Surrogate-model predictions

ML-HSE06 predicts that Ni on the Si sublattice in the first coordination shell of interstitial Cu in 3C-SiC (space group F-43m) has a binding energy in the neutral charge state of 2.47 eV.